Machine-learning estimates, not calculations

P63/mmc PtSn(10-10) on Pm-3n Nb3Au(100)
functional: estimated r2SCAN+rVV10
W_sep: 3.18 J/m²

TmAu(110) grown on rhombohedral Ga₂O₃(0001)
functional: estimated r2SCAN+rVV10
remark: this method failed a lab check: work of separation
W_sep: 2.4 J/m²

Pd₄S(100) grown on K₂Se₃(010)
functional: estimated r2SCAN+rVV10
remark: this method failed a lab check: work of separation
W_sep: 1.89 J/m²

Ti₂O(10-10) grown on K₂Te(111)
functional: estimated r2SCAN+rVV10
remark: this method failed a lab check: work of separation
W_sep: 1 J/m²

MoC(10-10) grown on BiSe₂(100)
functional: estimated r2SCAN+rVV10
remark: this method failed a lab check: work of separation
W_sep: 1.74 J/m²

Fe₃Si(100) grown on cubic TaN(100)
functional: estimated r2SCAN+rVV10
W_sep: 3.27 J/m²

YCuS₂(100) grown on Au₂O₃(100)
functional: estimated r2SCAN+rVV10
W_sep: 2.83 J/m²

ZnO₂H₂(001) grown on ZnSiO₃(100)
functional: estimated r2SCAN+rVV10
W_sep: 1.49 J/m²

Ti₃Ge(110) grown on ferroelectric orthorhombic HfO₂(110)
functional: estimated r2SCAN+rVV10
remark: this method failed a lab check: work of separation
W_sep: 2.3 J/m²

TiTc(100) grown on CdO(100)
functional: estimated r2SCAN+rVV10
remark: this method failed a lab check: work of separation
W_sep: 3.22 J/m²

Ti₃Se₄(10-10) grown on AlGaN₂(100) [wurtzite (11-20)]
functional: estimated r2SCAN+rVV10
remark: this method failed a lab check: work of separation
W_sep: 1.24 J/m²

Rh(110) grown on orthorhombic CaSnO₃(001)
functional: estimated r2SCAN+rVV10
remark: this method failed a lab check: work of separation
W_sep: 2.08 J/m²

Re(0001)/PdCoO₂(01−12) interface
functional: estimated r2SCAN+rVV10
remark: this method has passed no lab check, and failed one on pairs that react
W_sep: 2.81 J/m²

Cu₂ZnSnSe₄(100) grown on ThOSe(001)
functional: estimated r2SCAN+rVV10
W_sep: 0.43 J/m²

NdB₆(111) grown on CdP₂(110)
functional: estimated r2SCAN+rVV10
remark: this method failed a lab check: work of separation
W_sep: 0.9 J/m²

Ce(001)/MoSi₂(101) interface
functional: estimated r2SCAN+rVV10
remark: this method has passed no lab check, and failed one on pairs that react
W_sep: 3.28 J/m²